Estimates from a network trained on simulations for known or invented materials (not calculations).

Zn2GeSiSb4 in #82, C-on-Sb substitution, under the most favorable growth conditions for the defect by ML-r²SCAN with HSE06 band edges (remark: further charges may be stable) -> formation energy with Fermi level in mid gap 2.54 eV
Zn4Te3Se in #215, Li interstitial by an ML model of the study of a defect (r²SCAN+rVV10, against HSE06's band edges) (remark: further charges may be stable) -> defect's formation energy in mid-gap, under the growth that favours it 0.49 eV
BaTiO3 (barium titanium oxide) in #221, Li interstitial by an ML model of the study of a defect (r²SCAN, against HSE06's band edges) (remark: further charges may be stable) -> defect's formation energy in mid-gap, under the growth that favours it 0.19 eV
B16As8P7N in #82, B vacancy, under the most favorable growth conditions for the defect by ML-r²SCAN with HSE06 band edges (remark: further charges may be stable) -> formation energy with Fermi level in mid gap 2.74 eV
Ca15Cd12PoS35 in #9, S vacancy, under the most favorable growth conditions for the defect by ML-r²SCAN with HSE06 band edges (remark: further charges may be stable) -> formation energy with Fermi level in mid gap 0.95 eV
ZnS (zinc(II) sulfide) in #216, H interstitial by an ML model of the study of a defect (r²SCAN, against HSE06's band edges) (remark: further charges may be stable) -> defect's formation energy in mid-gap, under the growth that favours it 2.16 eV
sillenite-type Bi12TiO20, Sn-on-Bi substitution, under the most favorable growth conditions for the defect by ML-r²SCAN with HSE06 band edges (remark: further charges may be stable) -> formation energy with Fermi level in mid gap 1.33 eV
CsYSe2 in #166, As-on-Se substitution by an ML model of the study of a defect (r²SCAN+rVV10, against HSE06's band edges) (remark: further charges may be stable) -> defect's formation energy in mid-gap, under the growth that favours it 1.01 eV
Cu18Sc17InO36 in #164, W-on-Cu substitution, under the most favorable growth conditions for the defect by ML-r²SCAN with HSE06 band edges (remark: further charges may be stable) -> formation energy with Fermi level in mid gap 5.82 eV
HfNiSn (hafnium nickel stannide) in #216, Tl-on-Sn substitution, under the most favorable growth conditions for the defect by ML-r²SCAN with HSE06 band edges (remark: further charges may be stable) -> formation energy with Fermi level in mid gap 0.75 eV
Ag2CdSiSe3S in #8, H interstitial, under the most favorable growth conditions for the defect by ML-r²SCAN+rVV10 with HSE06 band edges (remark: further charges may be stable) -> formation energy with Fermi level in mid gap 1.47 eV
CuAu-ordered AIS, Ag self-interstitial, under the most favorable growth conditions for the defect by ML-r²SCAN with HSE06 band edges (remark: further charges may be stable) -> formation energy with Fermi level in mid gap 0.64 eV
Ga4PtO8 in #12, Pt self-interstitial, under the most favorable growth conditions for the defect by ML-r²SCAN with HSE06 band edges (remark: further charges may be stable) -> formation energy with Fermi level in mid gap 3.30 eV
KGaGeO4 in #159, O self-interstitial, under the most favorable growth conditions for the defect by ML-r²SCAN with HSE06 band edges (remark: further charges may be stable) -> formation energy with Fermi level in mid gap 2.66 eV
LaMg3Bi3 in #148, Ni-on-Mg substitution, under the most favorable growth conditions for the defect by ML-r²SCAN+rVV10 with HSE06 band edges (remark: further charges may be stable) -> formation energy with Fermi level in mid gap 1.59 eV
Y5ScN6 in #12, Mg-on-Sc substitution, under the most favorable growth conditions for the defect by ML-r²SCAN with HSE06 band edges (remark: further charges may be stable) -> formation energy with Fermi level in mid gap 0.98 eV